Neural-network predictions for possibly hypothetical materials (not simulated directly):

compound	symmetry	system	method	result
BaAgScS3	P2_1/m, No. 11	-	ML-r²SCAN	hole mass 0.91 m_e
CdB4O7(010) surface	Pmn2_1, No. 31	-	ML-r²SCAN	ionization potential 6.98 eV
amorphous Ta/Al-doped Ga2O3 (14 cation % Ta and 8 cation % Al)	-	-	an ML model of a learned potential	density 4.78 g/cm³
Mg	P63/mmc	dilute Al solute	ML-r²SCAN	heat of solution from its element -0.04 eV
MnNiPtAl	P-3m1, No. 164	-	ML-r²SCAN	bulk modulus 170 GPa
Sr4LaSc9O19	I4122	-	ML-DD-r2SCANH with spin-orbit coupling	predicted band gap 6.32 eV
Pt3Sn2	Pnma, No. 62	-	ML-r²SCAN	predicted band gap 0.00 eV
RuB2 on AlN(000-1)	-	-	ML-r²SCAN	interface energy 2.29 J/m²